CaCuZn3 [I4mm] by ML-r2SCAN → plasma frequency 6.7 eV
Mo₃PdGa₄ [#123] by ML-r2SCAN → plasma frequency 4.4 eV